{"formula": "4H-SiC/a-Zr₀.₉Nb₀.₁O₂.₀₅ interface", "xc": "ML-r2SCAN with hybrid band edges", "remark": "a learned potential made the glass; this method failed a lab check", "conduction band offset (barrier for electrons) [eV]": 0.10}
{"formula": "amorphous B0.7Si0.3O1.45Cl0.36 on 3C-SiC", "xc": "ML-r2SCAN with hybrid band edges", "remark": "a learned potential made the glass; this method failed a lab check", "conduction band offset (barrier for electrons) [eV]": 4.03}